Estimates, from a fitted model

Columns: ML-estimated Debye temperature θ_D [kelvins]; ML-estimated mean atomic volume [Å³]; ML-estimated compression modulus [GPa]
La2Pt2O7, 385 13.21 175
chalcopyrite CdSb2Sn, 196 33.9 47.8
CLaNi2Te2, 232 19.89 69
aluminum phosphide (Al13P), 449 16.94 77
YSb0.15Sn2.85, 219 25.8 59
neodymium iron sulfide (Nd2FeS4), 300 21.5 78
SmB4P, 694 10.96 170
Cu4O13Se3, 342 12.35 50
intermetallic Li2RhTl, 230 15.95 69
CuK2O12P2V2 (P21/c), 377 13.68 46.1
Cr2ErSn2, 260 20.3 76
Sb0.95O0.05 (Cmce), 183 29.8 38.9
Al1.01Cd0.198Co0.297Ni0.495, 474 13.64 139
Ba2OS, 223 26.6 54
intermetallic YBiAu, 196 25.2 77
intermetallic LiAlZn14, 355 15.16 76
Mg3Sb1.99Si0.01, 231 26.3 38.2
Zn1.99Li0.01Ge0.9Sn0.1, 306 18.19 71
BaFe2Se2, 241 21.9 51
bismuth gold iodide (BiAuI6), 99.5 40.3 12.3
thulium tungsten oxide (Tm6WO12), 397 13.11 158
Dy0.6S0.4P5, 356 20.0 49.2
Sr2Ta2Ti2OF2, 291 17.22 104
SnIr0.95Co0.05, 252 18.95 162